Estimates for ideal, clean interfaces

crystal  method  remark  interface separation energy [J m-2]
cubic LuIr₂(100)/rhombohedral BiAlO₃(11-20) interface  estimated r2SCAN+rVV10  this method failed a lab check: work of separation  3.56
tetragonal NbAs(001)/cubic LaSn₃(100) interface  estimated r2SCAN+rVV10  -  3.5
Fm-3m Mg2Ge(111) on F-43m ZnSe(110)  estimated r2SCAN+rVV10  -  0.63
cubic Li₃Sb(111)/orthorhombic SrCaSn(100) interface  estimated r2SCAN+rVV10  -  0.88